Surrogate-model predictions

surrogate r2SCAN+rVV10 predicts that R-3m KDyS2(10-14) on C2/m BaBiO3(10-1) has a work of separation of 1 J/m². surrogate r2SCAN+rVV10 predicts that Ti3InN(100)/YZn(110) has a work of separation of 2.6 J/m². surrogate r2SCAN+rVV10 predicts that I-42d AgGaS2(101) on Pmc21 InGaN2(100) [wurtzite (11-20)] has a work of separation of 1.2 J/m². surrogate r2SCAN+rVV10 predicts that YGe3(010)/GaAs(110) (remark: this method failed a lab check: work of separation) has a work of separation of 1.7 J/m². surrogate r2SCAN+rVV10 gives Zr2Ni(211)/VNi3(101) a work of separation of 4.9 J/m². surrogate r2SCAN+rVV10 gives Im-3m Cr(111) on R-3c Al2O3(0001) (remark: this method failed a lab check: work of separation) a work of separation of 2.2 J/m². surrogate r2SCAN+rVV10 predicts that Au(111)/PbSb2O6(10-12) (remark: this method failed a lab check: work of separation) has a work of separation of 0.8 J/m². surrogate r2SCAN+rVV10 gives LaNi2(110)/Al(100) a work of separation of 2.9 J/m². surrogate r2SCAN+rVV10 predicts that NbIr3(111)/TmTl(111) has a work of separation of 3.5 J/m². surrogate r2SCAN+rVV10 predicts that Ac(100)/Nb2Se(100) has a work of separation of 1.8 J/m². surrogate r2SCAN+rVV10 predicts that Pt3Sn(111) on top of Al-terminated Ti3AlC2(0001) (remark: this method has passed no lab check, and failed one on pairs that react) has a work of separation of 3.7 J/m². surrogate r2SCAN+rVV10 gives TiRu(110)/NbP(001) a work of separation of 4.4 J/m². surrogate r2SCAN+rVV10 predicts that TiSi2(010) [Fddd]/AlPO4(0001) (remark: this method failed a lab check: work of separation) has a work of separation of 1.4 J/m². surrogate r2SCAN+rVV10 predicts that Fm-3m CoSi2(111) on P4/mmm CuAu(001) has a work of separation of 3.2 J/m². surrogate r2SCAN+rVV10 gives Mg(10-10)/BeO(0001)A (remark: this method failed a lab check: work of separation) a work of separation of 1.6 J/m². surrogate r2SCAN+rVV10 gives P21/m HfS3(001) on Pm-3m K3OI(110) a work of separation of 0.3 J/m². surrogate r2SCAN+rVV10 gives Pb(110)/W5Si3(110) a work of separation of 2.1 J/m². surrogate r2SCAN+rVV10 gives Bi2In4S9(100)/CsAgO(110) a work of separation of 0.4 J/m². surrogate r2SCAN+rVV10 predicts that P42/mnm IrO2(100) on P42/m PdS(101) (remark: this method failed a lab check: work of separation) has a work of separation of 1.6 J/m². surrogate r2SCAN+rVV10 predicts that Fd-3m LuRh2(111) on Pm-3m YbHg(111) has a work of separation of 3.1 J/m². surrogate r2SCAN+rVV10 predicts that NiSi(001)/CrB(111) has a work of separation of 3.7 J/m². surrogate r2SCAN+rVV10 predicts that TaP(103)/NaI(110) (remark: this method failed a lab check: work of separation) has a work of separation of 0.4 J/m². surrogate r2SCAN+rVV10 predicts that Na2S(110)/ilmenite-type CaSnO3(10-14) has a work of separation of 1 J/m². surrogate r2SCAN+rVV10 predicts that Ho(10-10)/LiTl(110) has a work of separation of 1.8 J/m². surrogate r2SCAN+rVV10 predicts that MoSi2(101)/TiGe2(010) has a work of separation of 2.6 J/m². surrogate r2SCAN+rVV10 gives PbS(110)/RbTbS2(10-14) a work of separation of 0.5 J/m². surrogate r2SCAN+rVV10 predicts that Mo(110)/AlTaO4(010) (remark: this method failed a lab check: work of separation) has a work of separation of 1.9 J/m². surrogate r2SCAN+rVV10 gives SrIn2O4(001)/La2SiO5(100) a work of separation of 1.3 J/m². surrogate r2SCAN+rVV10 predicts that Mo3Ga(110)/AlN(11-20) (remark: this method failed a lab check: work of separation) has a work of separation of 2.9 J/m². surrogate r2SCAN+rVV10 gives WTe2(001)/tetragonal HfO2(101) (remark: this method failed a lab check: work of separation) a work of separation of 0.5 J/m². surrogate r2SCAN+rVV10 predicts that I4/mmm SrGa4(101) on Pnma SnSe(100) (remark: this method failed a lab check: work of separation) has a work of separation of 0.8 J/m². surrogate r2SCAN+rVV10 gives Cmcm ZrSi2(001) on R-3m Th3N4(01-15) (remark: this method failed a lab check: work of separation) a work of separation of 1.5 J/m².